S4SeSn2Tl2 (C2/c), temperature: 300 by ML-r²SCAN+rVV10 => isotopically pure average lattice thermal conductivity at 300 K (r2SCAN, BTE) 0.59 W m-1 K-1
RbRu5Te10 (P3m1) by ML-r²SCAN+rVV10 => heat of formation -0.36 eV atom⁻¹